Estimated by a model fitted to DFT

Q: What does ML-predicted r2SCAN+rVV10 give for a TlF3(101)/NaYS2(0001) junction?
A: The work of separation is 1.3 J/m².

Q: What does ML-predicted r2SCAN+rVV10 give for an Y2BiO2(103)/orthorhombic perovskite BaTiO3(010) junction (remark: this method failed a lab check: work of separation)?
A: The work of separation is 1.4 J/m².

Q: What does ML-predicted r2SCAN+rVV10 give for Ibam Ba2ZnAs2(010) on I4/mmm CaO2(001)?
A: The work of separation is 0.9 J/m².

Task: estimate the ML-predicted r2SCAN+rVV10 result for CuAu(101) on Li-ended LiAlO2(101) (γ-LiAlO2 structure) (remark: this method failed a lab check: a work of adhesion's change between two substrates).
Answer: work of separation 0.5 J/m²

Task: estimate the ML-predicted r2SCAN+rVV10 result for a NiGe(001)/CuGaSe2(101) junction (remark: this method failed a lab check: work of separation).
Answer: work of separation 1.4 J/m²

Q: What does ML-predicted r2SCAN+rVV10 give for Im-3m Na(110) on Pm-3m YAg(110)?
A: The work of separation is 0.9 J/m².

Q: What does ML-predicted r2SCAN+rVV10 give for a Na(110)/Sc2C(01-11) junction?
A: The work of separation is 0.9 J/m².

Q: What does ML-predicted r2SCAN+rVV10 give for a ZrN(100)/NbGa3(101) junction?
A: The work of separation is 2 J/m².

Task: estimate the ML-predicted r2SCAN+rVV10 result for P63mc AlN(10-10) on Pnma ScAlO3(110).
Answer: work of separation 2.8 J/m²

Q: What does ML-predicted r2SCAN+rVV10 give for a MoSi2(101)/PtSe2(0001) junction?
A: The work of separation is 0.8 J/m².

Q: What does ML-predicted r2SCAN+rVV10 give for a TaC(100)/Ta2Te3(20-1) junction?
A: The work of separation is 0.9 J/m².

Task: estimate the ML-predicted r2SCAN+rVV10 result for an Ir(111) coating on TiSi-terminated Ti5Si3(10−11) (remark: this method has passed no lab check, and failed one on pairs that react).
Answer: work of separation 5.2 J/m²

Task: estimate the ML-predicted r2SCAN+rVV10 result for a CuAu(110)/GaAs(111)B junction (remark: this method failed a lab check: work of separation).
Answer: work of separation 1.7 J/m²

Task: estimate the ML-predicted r2SCAN+rVV10 result for a MgO2H2(0001)/KErS2(0001) junction.
Answer: work of separation 0.3 J/m²

Q: What does ML-predicted r2SCAN+rVV10 give for a NbGe2(10-10)/tetragonal PbTiO3(100) junction (remark: this method failed a lab check: work of separation)?
A: The work of separation is 1.8 J/m².

Q: What does ML-predicted r2SCAN+rVV10 give for a TiAl3(001)/ThS2(100) junction (remark: this method failed a lab check: work of separation)?
A: The work of separation is 1.6 J/m².